Values estimated by a neural network for materials that may not exist:

Compound; Functional; Remark; Hole barrier from the first layer into the second [eV]
In₀.₂₅Ga₀.₇₅As₀.₅₆₂₅P₀.₄₃₇₅–In₀.₄₃₇₅Al₀.₄₃₇₅Ga₀.₁₂₅As heterointerface on a (001) GaAs₀.₂₅Sb₀.₇₅ substrate; ML-HSE06 + SOC; this method failed a lab check; 0.24